These notes report only estimates from a machine-learned model of what the named methods would give, not calculations or measurements. Some random noise has been added.

The association energy for neutral pair from neutral constituents (energy cost of separating the pair) obtained with surrogate HSE06 for As on Te's site next to As on Te's site in ZnTe (F-43m) is about 0.2 eV.
With exchange and correlation described by surrogate HSE06, the complex binding energy (> 0 is attractive) for neutral defects for a sodium–tungsten defect pair (Na_Zn–W_Zn) in ZnTe is 2.7 eV.
What does surrogate HSE06 give for the binding energy (positive if they attract) (between neutral defects) of a complex of an As monovacancy and Mo substituting for Ga (V_{As}–Mo_{Ga}) in gallium(III) arsenide? about 0.8 eV.
In surrogate HSE06, the binding energy of the complex for neutral pair from neutral constituents (energy released on pairing) associated with Fe_Si-V_Si in sinoite (disilicon dinitride oxide) is about 2.8 eV.
Modelling the Li(Si)-Cl(i) associate in zirconium(IV) silicate (I41/amd) with surrogate HSE06, one finds that the binding energy Eb (neutral defects, energy released on pairing) is about 5.25 eV.
Our surrogate HSE06 estimate of the E_bind for neutral defects (energy cost of separating the pair) for a pair made of a Mn atom occupying a Cu lattice site and interstitial vanadium in cuprite (red copper oxide) is about 2.1 eV.
The binding energy (positive if they attract) (between neutral defects) for substitutional Cu on the Al site neighboring a C interstitial defect in alpha-Al2O3 (R-3c, #167), according to surrogate HSE06, is 3.3 eV.
If you need the binding energy E_b for neutral pair from neutral constituents (isolated defects minus complex) for a cobalt–gold defect pair (Co_i–Au_Al) in corundum (aluminum oxide), surrogate HSE06 gives 6.26 eV.
With exchange and correlation described by surrogate HSE06, the binding energy (positive if they attract) (between neutral defects) for the Na–Al complex (Na<sub>In</sub>–Al<sub>In</sub>) in CuAu-type InGaAs<sub>2</sub> (alloy in an ordered configuration) is 0.31 eV.
As for a defect pair of a C dopant on a Ga site and a H dopant on a P site in 3C-GaP, the pairing energy for neutral pair from neutral constituents (energy released on pairing) with surrogate HSE06 comes out at 2.33 eV.
If surrogate HSE06 is used for a pair made of a fluorine dopant on an oxygen site and a silver dopant on a magnesium site in MgO, the resulting binding energy of the complex (energy released on pairing) for neutral pair from neutral constituents is 5.6 eV.
For a vanadium-for-La substitution adjacent to interstitial Mo in A-La2O3, the binding energy (positive if they attract) (between neutral defects) at the surrogate HSE06 level of theory is 2.75 eV.
For the pair binding energy (neutral pair from neutral constituents, energy cost of separating the pair) for a defect pair of an interstitial scandium atom and chlorine incorporated on the sulfur sublattice in zinc-blende ZnS, the surrogate HSE06 value is 0.0 eV.
System: an interstitial Na atom complexed with substitutional Cd on the Al site in AlN; functional: surrogate HSE06; binding energy E_b (energy released on pairing) for neutral defects: 5.2 eV.
Our surrogate HSE06 estimate of the association energy (neutral defects, > 0 is attractive) for interstitial Ti next to interstitial Zn in BN (F-43m) is 2.3 eV.
Method: surrogate HSE06; property: complex binding energy for neutral defects (energy released on pairing); structure: the Ta–H complex (Ta_{i}–H_{O}) in bixbyite diindium trioxide; value: about 0.3 eV.
Note on a complex of N-site As and B-site Ba in h-boron nitride: binding energy Eb (neutral pair from neutral constituents, energy released on pairing) with surrogate HSE06 is 2.17 eV.
The surrogate HSE06 data give the binding energy (positive means attraction) for neutral pair from neutral constituents for a substitutional Te impurity at the As site adjacent to a substitutional Zn impurity at the Ga site in zinc-blende GaAs as 1.76 eV.
